Provenance: each value below was estimated by a machine-learned model emulating the named method, and none was calculated or measured. Some random noise has been added.

The predicted neutral-pair binding energy (positive when the pair is more stable than its separate neutral parts) for the nearest-neighbour pair of a single Zn interstitial and the Ru-on-Ga substitution in In0.5Ga0.5As, with In and Ga in alternate (001) planes (the real alloy is mostly random), using estimated HSE06, is about 1.2 eV.
With estimated r2SCAN, the relaxed separation work (lower of the values for leaving the impurity on the film or on the substrate) for a layer of Ta(110) on a substrate of wurtzite-type GaN(10-10) with P at 11.4 atoms per nm² sandwiched between them (remark: not checked against measurements) is 0.4 J/m2.
System: interstitial Cl at the buried interface of Y-covered Si(001) (remark: an idealized interface); functional: estimated r2SCAN; interfacial segregation energy (energy at the preferred interface site, taking the semiconductor interior as zero): about -6.6 eV.
Our estimated r2SCAN estimate of the interfacial dopant segregation energy for S substituting for Si at the junction of Ti5Sn3 (relaxed from COD 1541129) and Si(111) (remark: an idealized interface) is -2.2 eV.
For a system consisting of Pt(111) in contact with SrF2(110) (fluorite structure) across an interface containing 1/3 ML of Ti (remark: this method failed a lab check: a work of adhesion's change between two substrates), the estimated r2SCAN+rVV10 film-substrate work of separation (including relaxation, with the impurity remaining on the surface where it is more stable) is 1.6 J/m².
This section concerns the Ru(0001)/litharge-type PbO(001) stack with Cl at 1/3 monolayer coverage between the layers (remark: not checked against measurements), whose relaxed work of separation (impurity left on the energetically preferred surface) in estimated r2SCAN is about 0.19 J/m².
Our estimated HSE06 estimate of the defect-pair binding energy for the Cr interstitial in the first coordination shell of an empty N lattice site in wurtzite GaN (remark: all defects neutral) is 2.98 eV.
Note that the estimated HSE06 binding energy for vanadium occupying one Ga site in the first coordination shell of one N atom in place of a host Sb atom in zinc-blende GaSb (remark: all defects neutral) is 1.9 eV.
Going by estimated r2SCAN, the interfacial dopant segregation energy for Sn substituting for Ge placed at the MoSi2-on-Ge(110) interface (remark: an idealized interface) should be -0.4 eV.
Method: estimated r2SCAN; property: segregation energy (negative when the best interface site is more stable than a site inside the semiconductor); structure: the As-on-Si substitution at the boundary between Si(001) and a film of La5Si3 (relaxed from COD 1531377) (remark: an idealized interface); value: about -1.6 eV.
Estimated HSE06 pair binding energy (energy of the isolated neutral defects minus that of the neutral pair) for the Ag_i defect with Ta substituting for Ge as its nearest neighbour in Ge (Fd-3m): 0.6 eV.
Using estimated r2SCAN+rVV10, we find that the work of separation (relaxed separated slabs minus the joined interface, per unit area, with the impurity on its preferred side) for NiAl(110) in contact with fluorite-type ThO2(111) across an interface containing Al impurities at 2.1e14 cm⁻² (remark: this method failed a lab check: a work of adhesion's change between two substrates) is about 1.0 J/m².
In the case of a substitutional Sb atom sitting between the Er5Si3 (Mn5Si3 type) film and the Si(001) surface (remark: an idealized interface), the minimum segregation energy (interface minus semiconductor interior, at the most favourable site) from estimated r2SCAN is about -1.2 eV.
For the relaxed separation work of a film of NiAl(110) on CoSi(001) (FeSi structure) with Cl at 8.7 atoms per nm² at the interface (remark: this method has passed no lab check, and failed one on pairs that react), estimated r2SCAN+rVV10 yields about 0.62 J/m2.
We consider an overlayer of Al3Sc(111) on TaSi2(0001) (C40 structure) with 0.17 ML of C at the buried interface (remark: this method has passed no lab check, and failed one on pairs that react), for which the estimated r2SCAN+rVV10 relaxed work of separation (impurity left on the energetically preferred surface) is about 3.1 J/m².
